formula  method  free energy of segregation to grain boundaries [eV]
solid solution of rhodium in copper at a temperature of 450 K  ML-r2SCAN  -0.13
solid solution of indium in copper at a temperature of 500 K  ML-r2SCAN  -0.56
solid solution of lithium in copper at a temperature of 900 K  ML-r2SCAN  -0.23
solid solution of tungsten in palladium at a temperature of 450 K  ML-r2SCAN  -0.17